Formula & Space group & Functional & Bulk modulus [GPa] \\
\hline
Sr4BeO5 & P21 & ML-DFT-r2SCAN & 88 \\